Estimated by a model fitted to DFT

ML-HSE06 gives the first-neighbour pair formed by In on the Si sublattice and Cl at a site normally held by Si in silicon a pair binding energy for a Fermi level at the conduction band's bottom of 1.41 eV.
ML-estimated r2SCAN gives the interstitial Cr atom, q = +1 in TiO2 (anatase) a migration energy of 0.97 eV.
surrogate HSE06 gives the Sn_Si-Be_i complex in alpha-quartz SiO2 (P3221) a pair binding energy at total charge -2 of 1.26 eV.
ML-predicted HSE06 gives Cl on C's site next to interstitial C in C (Fd-3m) (remark: shallow levels aren't counted) a +1/0 thermodynamic level (from VBM) of 3.32 eV.
ML-estimated HSE06 gives Ba at a site normally held by Ga with Ca on the Ga sublattice as its nearest neighbour in β-Ga2O3 (C2/m) a binding energy of the neutral pair of 1.05 eV.
ML-estimated HSE06 predicts that the first-neighbour pair formed by the La-on-Al substitution and Y at a site normally held by Al in wurtzite AlN has a fixed-charge binding energy (q = +1) of 0.04 eV.
surrogate HSE06 predicts that vacancy-mediated Br_O (V_O partner) carrying total charge +3 in MgO (Fm-3m) (rock-salt) has a migration barrier of 2.48 eV.
estimated HSE06 gives a complex of Si in place of one Ga atom and a Te atom occupying a N site in wurtzite GaN an energy lowering upon pairing, Si_Ga(+1) + Te_N(+1) → Si_Ga–Te_N(+2) of -0.61 eV.
ML-HSE06 predicts that an empty O lattice site in the first coordination shell of a single Li atom replacing Al in α-Al2O3 has a binding energy of the pair in charge state +1 of 1.91 eV.
surrogate HSE06 predicts that the B-on-In substitution immediately neighbouring the Zn_In substitutional defect in zinc-blende InP has a binding energy for E_F pinned at mid-gap of -0.05 eV.
ML-estimated HSE06 gives Ca on Ge's site next to Sc on Ge's site in rutile GeO2 an energy lowering upon pairing, Ca_Ge(+1) + Sc_Ge(0) → Ca_Ge–Sc_Ge(+1) of 1.18 eV.
ML-estimated HSE06 gives a nearest-neighbor pair of arsenic replacing a zirconium atom and aluminum substituting for zirconium in monoclinic ZrO2 (remark: shallow levels aren't counted) a location of ε(-2/-4) above the valence band edge of 4.71 eV.
ML-estimated HSE06 gives Co in interstitial configuration in charge state +3 in monoclinic HfO2 a migration enthalpy of 3.78 eV.
estimated HSE06 gives the +1 state of Bi interstitial in LaAlO3 (rhombohedral) an energy barrier for diffusion (excluding formation) of 1.11 eV.
ML-estimated HSE06 predicts that In at a B site beside Ba in place of one B atom in zinc-blende BAs (remark: shallow levels aren't counted) has a transition level for 0/-1 relative to the VBM of 1.16 eV.
ML-estimated HSE06 predicts that the nearest-neighbour pair of the C-on-O substitution and a single Zn atom replacing Sc in bixbyite Sc2O3 has a binding energy (positive if they attract) (C_O(-2) + Zn_Sc(-1) → C_O–Zn_Sc(-3)) of 0.03 eV.
estimated HSE06 predicts that a pair made of a substitutional As impurity and interstitial vanadium in Ge-I has a binding energy (neutral pair from neutral constituents, energy released on pairing) of 0.44 eV.
ML-predicted HSE06 gives a complex of the Li_In substitutional defect and a vacant In site at nearest-neighbour separation in c-In2O3 (remark: shallow levels aren't counted) a position of the +2/+1 level above the VBM of 0.2 eV.
surrogate HSE06 predicts that the Zn-on-Si substitution and the P-on-Si substitution on neighbouring sites in sinoite (Si2N2O) (remark: shallow levels aren't counted) has a E(+1/0) − E_VBM of 0.38 eV.
surrogate HSE06 predicts that the Mg_Cu-S_O pair in cuprite Cu2O (remark: shallow levels aren't counted) has a CBM-referenced depth of ε(+1/0) of 0.47 eV.
estimated r2SCAN predicts that the -1 state of Cr_C + V_C complex in SiC (F-43m) (3C) has a migration barrier of 4.89 eV.
surrogate HSE06 predicts that In at a site normally held by Si paired with one Zn atom in place of a host Ge atom at nearest-neighbour distance in zinc-blende SiGe (F-43m) (an ordered alloy) has a binding energy of the pair in charge state -1 of 0 eV.
estimated HSE06 predicts that Zr on Sn's site next to interstitial F in rutile SnO2 has a defect-pair binding energy for Zr_Sn(0) + F_i(0) → Zr_Sn–F_i(0) of 0.56 eV.
estimated r2SCAN gives Hf in interstitial configuration in the +1 charge state in ZnS (F-43m) (zinc-blende) a hopping barrier for long-range diffusion of 1.37 eV.
surrogate HSE06 gives the Mo_La-Cr_i pair in A-type La2O3 (remark: shallow levels aren't counted) a +5/+4 thermodynamic level below the CBM of 3.35 eV.
ML-predicted r2SCAN predicts that the +1 state of Zr in interstitial configuration in rhombohedral YOF has a migration barrier of 1.86 eV.
ML-HSE06 predicts that a C interstitial beside a Ba atom occupying a W site in 2H-WSe2 has a charge-conserving binding energy for Ba_W(-2) + C_i(+1) → Ba_W–C_i(-1) of 2.05 eV.
surrogate r2SCAN gives the interstitial Pt atom with charge +2 in ZrSiO4 (zircon-type) an energy barrier for diffusion (excluding formation) of 1.08 eV.
ML-HSE06 hybrid DFT gives Cu on Ga's site next to interstitial vanadium (V, which isn't a vacancy) in zinc-blende GaAs (F-43m) (remark: shallow levels aren't counted) a (0/-) CTL above the VBM of 0.91 eV.
estimated HSE06 gives the nearest-neighbour pair of the Ga-on-Ce substitution and Na at an interstitial site in ceria (CeO2) (Fm-3m) a binding energy (positive if they attract) (Ga_Ce(-1) + Na_i(+1) → Ga_Ce–Na_i(0)) of 0.73 eV.
ML-predicted HSE06 gives molybdenum on the gallium site beside iodine in place of one phosphorus atom in zinc-blende GaP (F-43m) a reaction energy gain for I_P(0) + Mo_Ga(-1) → I_P–Mo_Ga(-1) of 0.94 eV.
ML-estimated HSE06 gives Fe on Ga's site next to a vacancy of Zn in InGaZnO4 (P2/m) (an ordered alloy) a binding energy (positive if they attract) (between neutral defects) of 0.21 eV.